## AlAs1−xSbx (x = 0.0625)–Al0.25Ga0.75As0.375P0.625 heterointerface, (001) orientation, at the in-plane lattice constant of GaAs
ML-HSE06+SOC results
remark: this method failed a lab check
conduction-band offset (second layer minus the first layer): 0.1 eV

## TlBiTiMnO6 in R3m
ML-DFT (r2SCAN) results
bulk elastic modulus: 102 GPa